Estimates, from a fitted model

ML-estimated energy gap [electron volts]:
orthorhombic La1.15Ti0.85O2.28H0.66 (Imma, No. 74): 1.30
K3MoO4: 2.28
Cs1.98K0.02TeBr4I2: 1.79
rhombohedral YH2Cl (R-3m, No. 166): 3.05
KEu4Ta3Se2O18: 3.11
Ba2FSiI5: 2.91
Cd3Ti2S5F4: 1.92
RbBi0.4Sb0.6S2: 1.51
NaIn0.99Ga0.01I4O12: 4.25
CrNb0.7Sb0.3O4: 2.32
Tb2SnS3O2: 2.14
As2H10Se2O13: 4.92
Na2Zn(SiSe3)2: 2.96
Co3Ag2Tl10I18: 2.14
K4FeO3: 1.98
CaCu3InGaO7: 2.11
Cd0.66Sn0.1Se0.9S0.34: 1.67
LiBr0.5I0.5: 6.21
KAlW2O8: 4.80
Yb2Si1.9Ge0.1O7: 4.19
Tl4Pb0.95Sn0.05Te3: 0.20
InWN3: 1.92
Cs5GeBi3Se9: 1.12
Nb2AlCuS6: 1.11